Estimates, from a fitted model

# ML-estimated average volume per atom [Å³]
YbPo5, 36
NpAgH2O4, 12.3
CoCe4Th6N2Cl2, 26
Rb3Th7FeCl20 (space group R-3c), 29
PuFe4Sb12 (space group Im-3), 22
ThRu3, 17.5
K2UWI2O12, 16.5
U2Fe21Si6, 12.4
Rb6U3Co2As8O32 (space group R-3c), 16.5
LiUC2 (space group I4_1/amd), 12.5
UIn2Pd, 22
CsRbUSe3 (space group Cmcm), 36
PuSi6, 18.0
UTl3Ag4Se6, 25